Estimates from a network trained on simulations (not calculations)

## non-crystalline Zn0.54In0.37Mg0.05Ga0.04O1.2
ML-r2SCAN+rVV10 results
remark: a learned potential made the glass
Young's modulus: 101 GPa

## SrPdF6 (P-1)
ML-r2SCAN results
mean electron mass: 4.2 electron masses

## hexagonal Y6CdSb2 (P-62m, hexagonal)
ML-r2SCAN+rVV10 results
shear modulus: 35.9 GPa

## NbNi3 contact to CdZnTe2(110)
ML-r2SCAN results
interface energy: 1.14 J/m²